Neural-network predictions for known or invented materials (not simulated directly).

formula  symmetry  case  theory  remark  result
NH4MnF3  Pnma  -  ML-r²SCAN+U  -  electron effective mass 0.53 m_0
alpha-Al  -  dilute Nb dopant  ML-DFT-r2SCAN  -  enthalpy of solution from the pure element -1.10 eV
melt-quenched amorphous ZnO–In2O3–ZrO2 (51.2 mol% ZnO, 19 mol% In2O3, 29.8 mol% ZrO2)  -  -  ML-r²SCAN+rVV10  a learned potential made the glass  E 107 GPa
I4/mmm TiAl3 (001) on an I4/mmm Ba3In2O6 (001) substrate, lattice match 2  -  -  ML-r²SCAN+rVV10  this method failed a lab check  work of separation per unit area 1.65 J m-2
AsPS2Br2  P-1  -  ML-r²SCAN+rVV10  without LO-TO splitting  highest phonon wavenumber at q = 0 (without LO–TO splitting) 547 1/cm
C5H7N2O3PZn  P21/c  -  ML-DFT-r2SCAN  -  heat of formation -0.58 eV/atom
Ir2B  I4/mcm  (2 1 1) facet  ML-RPBE  -  RPBE ΔE_ads(*H) -0.40 eV
Al4Pd2AuZn  R-3m  -  ML-DFT-r2SCAN  -  predicted energy gap 0.00 eV
CaSc4Al4Ru4  P4/mmm  -  ML-DFT-r2SCAN  -  shear modulus G 56 GPa
InAlP (In content 31.25%)/SiGe (Ge content 87.5%) heterojunction, coherently strained to (001)-oriented GaAs  -  -  ML-HSE06 with spin–orbit coupling  this method failed a lab check  CBO (Si0.125Ge0.875 − In0.3125Al0.6875P) 0.09 eV
Fm-3m NaF (100)/R-3 SbI3 (10-11) heterojunction  -  -  ML-r²SCAN+rVV10 with HSE06 band edges  -  VBO (NaF − SbI3) -2.33 eV
Fm-3m ErSb(100) on Cmcm TlBr(010)  -  -  ML-r²SCAN+rVV10  this method failed a lab check  work of separation per unit area 0.46 J m-2
Sr3ZrSe5  Fmmm  -  ML-r²SCAN and r²SCAN+rVV10  -  εs 21.3
ScIr/6H-SiC (0001) interface  -  -  ML-r²SCAN with HSE06 band edges  this method failed a lab check  n-type Schottky barrier 1.13 eV
NaTa4Se8  R3m  (01-12) surface  ML-DFT-r2SCAN  -  E_surf 0.32 J m-2
BL AlSe  -  -  ML-r²SCAN+rVV10  this method failed a lab check  separation energy per unit area 0.224 J m-2